However they are worded, all statements below give machine-learned estimates of the named method's results, not calculations or measurements. Some random noise has been added.

For a system consisting of the 1NN complex of P substituting for S with the Ti_i defect in bulk 2H-WS2, the ML-estimated HSE06 pair binding strength (energy by which the neutral pair lies below its separate neutral constituents) is 2.2 eV.
The neutral complex binding energy for C at a site normally held by Ga in the first coordination shell of Bi at a site normally held by O in Ga2O3 (C2/m), according to ML-estimated HSE06, is 1.8 eV.
[ML-estimated r2SCAN] The segregation energy (best interface site versus semiconductor bulk, negative values favour pile-up) for B on a host lattice site at the interface that Si3Ge(001) forms with amorphous Ga2O3 (remark: an idealized interface; a learned potential made the glass) is about -0.3 eV.
Checked the ML-estimated HSE06 neutral complex binding energy for the Ta interstitial paired with one Ag atom in place of a host Ge atom at nearest-neighbour distance in germanium and got 2.0 eV.
The defect-defect binding energy that ML-estimated HSE06 assigns to the Hf_i defect and one Mn atom in place of a host Hf atom on neighbouring sites in HfZrO4 (remark: all defects neutral) is about 6.5 eV.
The ML-estimated r2SCAN prediction for the segregation energy (dopant energy at the best interface site minus that inside the semiconductor) of a single In atom replacing Ge at the interface of Ge(110) with an overlayer of Mo (remark: an idealized interface) is -1.27 eV.
The ML-estimated HSE06 prediction for the interstitial detachment energy (cost of moving the added interstitial far from the cluster, all species neutral) of a vacancy whose nearest neighbours include one Sn in Ge after capturing one C atom in an interstitial position is 4.02 eV.
The ML-estimated HSE06 value of the binding energy of the added interstitial for the Ti interstitial held at a complex of one vacancy and two B on adjoining lattice sites in Si (remark: all defects neutral) is about 3.6 eV.
Q: What is the ML-estimated r2SCAN bulk-to-interface segregation energy for the Sn-on-Si substitution at the interface that Si(001) forms with PdSn3 (remark: an idealized interface)? A: -0.83 eV.
ML-estimated r2SCAN puts the dopant segregation energy (positive if the dopant prefers the semiconductor interior to every interface site) for an interstitial Cu atom at the junction of FeCo2Si and Si(110) (remark: an idealized interface) at about -2.41 eV.
Method: ML-estimated HSE06; property: capture energy (drop in energy on adding one neutral interstitial to the neutral cluster); structure: the Au_i defect trapped by a vacant site bordered by one Se in substitutional positions in Ge (Fd-3m); value: 4.0 eV.
Property: total binding energy; system: the vacancy-centred BBi2V cluster in Si (Fd-3m) (remark: all defects neutral); ML-estimated HSE06 value: 5.15 eV.
Note on Nb on SiGe(001) with substitutional In on the Si site at the interface (remark: an idealized interface): dopant segregation energy (best interface site relative to the semiconductor interior, negative if the interface is preferred) with ML-estimated r2SCAN is -1.2 eV.
Here the total vacancy-dopant binding energy for a dopant-vacancy complex of composition AlSbV in germanium (remark: all defects neutral) is given by ML-estimated HSE06 as about 2.22 eV.
Method: ML-estimated r2SCAN; property: interfacial dopant segregation energy; structure: one C atom in an interstitial position at the SiGe(001) face beneath a layer of amorphous SrO (remark: an idealized interface; a learned potential made the glass); value: -0.4 eV.
For a single Au interstitial at an interface site in the Ni4B3/Si(001) stack (remark: an idealized interface), we find the ML-estimated r2SCAN segregation energy (dopant energy at the best interface site minus that inside the semiconductor) to be about -2.45 eV.
Using ML-estimated HSE06, we find that the binding energy for the Hf_Ge substitutional defect directly beside a vacant Si site in SiGe, ordered as zinc blende (the real alloy is random) (remark: all defects neutral) is 2.8 eV.
ML-estimated HSE06 | the product of one Mn atom in an interstitial position falling into a single O vacancy in zircon, ZrSiO4 | neutral-pair binding energy (positive when the pair is more stable than its separate neutral parts) | 2.83 eV
